Surrogate-model predictions

crystal  case  theory  remark  result
c-BN  nearest-neighbour pair of one La atom in place of a host B atom and a single Sc atom replacing B  surrogate HSE06  shallow levels aren't counted  ε(+2/+1) − E_V 0.39 eV
silicon  Al at a site normally held by Si immediately neighbouring Mg at a site normally held by Si  surrogate HSE06  shallow levels aren't counted  +1/0 thermodynamic level (from VBM) 0.1 eV
rutile TiO2  nearest-neighbour configuration of interstitial C and one Mg atom in place of a host Ti atom  surrogate HSE06  shallow levels aren't counted  energy of the +2/0 transition above the valence band top 2.35 eV
ferroelectric orthorhombic HfO2  In on the Hf site next to La on the Hf site  estimated HSE06  shallow levels aren't counted  thermodynamic +2/+1 level above the valence band 0.36 eV